Calculated results with some random noise added

crystal  case  functional  remark  energy released by the reaction Mg_Hf(+1) + Sc_Hf(-1) → Mg_Hf–Sc_Hf(0) [eV]
polar orthorhombic HfO2  Sc replacing a Hf atom beside Mg at a Hf site  approximate HSE06  the host may rearrange around Mg_Hf(+1)  0.59